Zr5Ge4N (space group R-3m) by ML-r²SCAN → unscreened plasma frequency 3.5 eV
Th2Ge (space group C2221) by ML-r²SCAN → Drude plasma frequency calculated with r2SCAN 2.9 eV
Fe12V2Ti5Mg5 (space group Immm) by ML-r²SCAN → unscreened plasma frequency 2.6 eV
Ca3Zn4In8Cu3 (space group Fmmm) by ML-r²SCAN → unscreened plasma frequency 4.6 eV
AlGa2Pd2Ba (space group Cmcm) by ML-r²SCAN → unscreened plasma frequency 3.4 eV
W6Zn7 (space group P4/m) by ML-r²SCAN → unscreened plasma frequency 3.0 eV
Zr3CuIn (space group C2/m) by ML-r²SCAN → unscreened plasma frequency 2.4 eV
La2PdZn3 (space group Pmm2) by ML-r²SCAN → unscreened plasma frequency 3.8 eV